C5H4OS3 in P21/c
functional: ML-r2SCAN with spin–orbit coupling
conduction-band spin-splitting coefficient α: 0.0000 eV Å

NiTaZr in P21/m
functional: ML-r2SCAN
reflectivity (650 nm): 59.8 %